Machine-learning estimates, not calculations

## Pm-3m ThRh3(110) on P4/mmm MnPd(001)
surrogate r2SCAN+rVV10 results
work of separation: 4.61 J/m²

## Pm-3m SmRh(100) on I4/mcm Mo5Ge3(110)
surrogate r2SCAN+rVV10 results
work of separation: 4.2 J/m²

## film of CaCN2 (01-12) on HfSiO4 (101)
surrogate r2SCAN+rVV10 results
work of separation: 1.56 J/m²

## film of Ti (0001) on NiF2 (101)
surrogate r2SCAN+rVV10 results
remark: this method failed a lab check: work of separation
work of separation: 1.91 J/m²

## film of Ag3Sn (100) on TiRe (111)
surrogate r2SCAN+rVV10 results
work of separation: 3.24 J/m²

## film of Zr (0001) on MgPd (100)
surrogate r2SCAN+rVV10 results
work of separation: 3.84 J/m²

## film of ScSi (111) on Sr3BiN (100)
surrogate r2SCAN+rVV10 results
remark: this method failed a lab check: work of separation
work of separation: 1.28 J/m²

## film of La2BiO2 (103) on RuSb2 (010)
surrogate r2SCAN+rVV10 results
remark: this method failed a lab check: work of separation
work of separation: 0.8 J/m²

## film of VIr3 (110) on TiRe (110)
surrogate r2SCAN+rVV10 results
work of separation: 5.73 J/m²

## film of SrPd5 (11-21) on MoP (10-11)
surrogate r2SCAN+rVV10 results
work of separation: 3.14 J/m²

## film of ScNi2 (110) on PrCd (111)
surrogate r2SCAN+rVV10 results
work of separation: 2.89 J/m²

## film of P (010) on monoclinic ZrO2 (111)
surrogate r2SCAN+rVV10 results
work of separation: 0.31 J/m²

## F-43m BP(111)A on R-3m Ca2Pt3O8(0001)
surrogate r2SCAN+rVV10 results
work of separation: 2.9 J/m²

## film of TaRu (101) on GdNbO4 (22-1)
surrogate r2SCAN+rVV10 results
remark: this method failed a lab check: work of separation
work of separation: 2.21 J/m²

## Im-3m Ta(110) on Cmcm CaAg(010)
surrogate r2SCAN+rVV10 results
work of separation: 2.05 J/m²

## film of TiRu (110) on Ta2Si (211)
surrogate r2SCAN+rVV10 results
work of separation: 4.85 J/m²